Estimated by a model fitted to DFT

ML-HSE06 run on Hf0.5Zr0.5O2 in hafnia's polar orthorhombic form, with Hf and Zr in alternate (001) planes, complex of the Fe-on-Hf substitution and Sc on the Zr sublattice at nearest-neighbour separation (remark: shallow levels aren't counted) finished: depth of the +2/+1 level below the CBM = 5.2 eV